compound	symmetry	case	functional	surface energy γ [J m⁻²]
Cr6Fe3B6Se4S9	Imm2	(100) surface	ML-r2SCAN+rVV10	0.94